# Estimates from a network trained on simulations

orthorhombic MgSn2O5 (space group Cmcm), neutral missing Sn atom, Sn-rich; ML-r²SCAN; formation energy: 9.84 eV